Approximate values from a learned model for real and hypothetical materials (not first-principles results)

[ML-r2SCAN with HSE06's shift] Hf0.71Zr0.12Y0.1Sc0.07O1.915 glass (remark: a learned potential made the glass; this method failed a lab check): refractive index (633 nm) = 2.094
[ML-r2SCAN with HSE06's shift] H39La61 glass (mass density 2.048 g cm⁻³) (remark: a learned potential made the glass; this method failed a lab check): refractive index (633 nm) = 2.303
[ML-r2SCAN with HSE06's shift] amorphous Si66Al21Sn13 oxide (remark: a learned potential made the glass; this method failed a lab check): refractive index (633 nm) = 1.561
[ML-r2SCAN with HSE06's shift] Al0.41Nb0.33Zr0.26O1.96 glass (remark: a learned potential made the glass; this method failed a lab check): refractive index (633 nm) = 2.039
[ML-r2SCAN with HSE06's shift] C25N20Na28Si27 glass (mass density 2.899 g cm⁻³) (remark: a learned potential made the glass; this method failed a lab check): refractive index (633 nm) = 2.437
[ML-r2SCAN with HSE06's shift] amorphous As79Zr21 oxide (remark: a learned potential made the glass; this method failed a lab check): refractive index (633 nm) = 1.824
[ML-r2SCAN with HSE06's shift] amorphous W86Si10Co4 oxide (remark: a learned potential made the glass; this method failed a lab check): refractive index (633 nm) = 1.872
[ML-r2SCAN with HSE06's shift] amorphous In45Zn40Hf15 oxide (remark: a learned potential made the glass; this method failed a lab check): refractive index (633 nm) = 2.089
[ML-r2SCAN with HSE06's shift] amorphous B61Ti34La5 oxide (remark: a learned potential made the glass; this method failed a lab check): refractive index (633 nm) = 1.871
[ML-r2SCAN with HSE06's shift] Hf0.7Zr0.16Al0.14O1.93 glass (remark: a learned potential made the glass; this method failed a lab check): refractive index (633 nm) = 2.070
[ML-r2SCAN with HSE06's shift] Al0.61Si0.36Y0.03O1.68 glass (remark: a learned potential made the glass; this method failed a lab check): refractive index (633 nm) = 1.608
[ML-r2SCAN with HSE06's shift] Y0.76Sr0.19Si0.05O1.43 glass (remark: a learned potential made the glass; this method failed a lab check): refractive index (633 nm) = 1.928
[ML-r2SCAN with HSE06's shift] Zn0.52Ga0.22Ge0.21Sn0.05O1.37 glass (remark: a learned potential made the glass; this method failed a lab check): refractive index (633 nm) = 1.918
[ML-r2SCAN with HSE06's shift] La0.47Ti0.31Ba0.22O1.545 glass (remark: a learned potential made the glass; this method failed a lab check): refractive index (633 nm) = 2.032
[ML-r2SCAN with HSE06's shift] Ba0.51P0.22Si0.19K0.08O1.48 glass (remark: a learned potential made the glass; this method failed a lab check): refractive index (633 nm) = 1.708
[ML-r2SCAN with HSE06's shift] Ta0.71Ba0.22Si0.07O2.135 glass (remark: a learned potential made the glass; this method failed a lab check): refractive index (633 nm) = 1.970